Estimates for ideal, clean interfaces

{"formula": "P-3m1 Zr5Te6(10-11)/Fm-3m CaSe(100)", "xc": "ML-r2SCAN+rVV10", "remark": "this method failed a lab check: work of separation", "work of separation W_sep [J/m²]": 0.3}
{"formula": "F-43m BN(110)/R-3c IrF3(01-12)", "xc": "ML-r2SCAN+rVV10", "work of separation W_sep [J/m²]": 1.5}
{"formula": "I-42d SiO2(100) on P41212 TeO2(100)", "xc": "ML-r2SCAN+rVV10", "work of separation W_sep [J/m²]": 2.3}
{"formula": "P63/mmc VP(10-10) on Fm-3m NdS(100)", "xc": "ML-r2SCAN+rVV10", "work of separation W_sep [J/m²]": 1.4}
{"formula": "P6/mmm ThNi2(10-10)/Pm-3m LiTl(100)", "xc": "ML-r2SCAN+rVV10", "work of separation W_sep [J/m²]": 2.2}
{"formula": "Pd(001)/V-terminated VB2(0001) (aluminium diboride structure)", "xc": "ML-r2SCAN+rVV10", "remark": "this method has passed no lab check, and failed one on pairs that react", "work of separation W_sep [J/m²]": 5.6}
{"formula": "Pnma Ru4Si3(010)/Fm-3m HfO2(110)", "xc": "ML-r2SCAN+rVV10", "remark": "this method failed a lab check: work of separation", "work of separation W_sep [J/m²]": 1.5}
{"formula": "P4/mmm TaRu(101)/F-43m CdSe(110)", "xc": "ML-r2SCAN+rVV10", "remark": "this method failed a lab check: work of separation", "work of separation W_sep [J/m²]": 1.9}
{"formula": "Fm-3m YB12(100)/R-3c LaCuO3(11-20)", "xc": "ML-r2SCAN+rVV10", "work of separation W_sep [J/m²]": 3.2}
{"formula": "P63/mmc Ti2InN(0001)/Fm-3m TaC(100)", "xc": "ML-r2SCAN+rVV10", "work of separation W_sep [J/m²]": 3.9}
{"formula": "Fm-3m Tl2PtCl6(110)/Fm-3m LuN(100)", "xc": "ML-r2SCAN+rVV10", "work of separation W_sep [J/m²]": 0.7}
{"formula": "R-3m Ba3Nb2O8(0001)/Fddd Ag2SeO4(001)", "xc": "ML-r2SCAN+rVV10", "work of separation W_sep [J/m²]": 0.5}